Estimates, from a fitted model

For each compound: ML-estimated static relative permittivity; ML-estimated incompressibility [GPa]; ML-estimated formation enthalpy [eV/atom]
MoTlPI₆ | 11.6 15.4 -0.35
Nd₃FeBa₄O₁₀ | 25.1 106 -3.1
Cs2V4.94Sb0.06O13 | 14.1 44.2 -2.4
Cd₄Sb₂O | 31.0 54 -0.40
Lu₂Na₄S₅ | 11.0 44.7 -1.8
Hf₂RbF₉ | 6.8 34.5 -3.9
Rb₀.₆Na₀.₄Br | 5.7 15.9 -2.0
BrGdH2O2 | 11.4 57 -2.2
Li2Lu2Ta2Sn2O13 | 22.1 146 -2.9
Ti₀.₂₅Zr₀.₂₅Hf₀.₂₅Sn₀.₂Ge₀.₀₅O₂ | 26.8 184 -3.2
YFe3O6 | 18.5 173 -2.3
Na₂SeS₂O₆ | 6.8 26.5 -1.6
Nb₂YRbO₇ | 51 83 -3.1
CoRb₂O₂ | 8.1 33.6 -1.4
ZrSm₆P₂O₁₆ | 15.8 135 -3.6
InP0.98N0.02 | 12.8 69 -0.33
Li3Sb0.3As0.7Bi0.059O4.089 | 8.3 68 -2.1
Mg₀.₉₉Ca₀.₀₁Cl₂ (#164) | 5.9 24.5 -2.2
Cd₂Tb₄Na₂S₅O₁₆ | 10.7 74 -2.4
Sn₀.₅Pb₀.₅Se | 181 48.2 -0.46
CdZrSe₃ | 27.4 49.2 -1.2
NaGe₂N₅ | 8.3 70 -0.08
CeLiP₂H₂NO₇ | 7.7 63 -2.4
BrCl₃ | 3.69 7.0 -0.15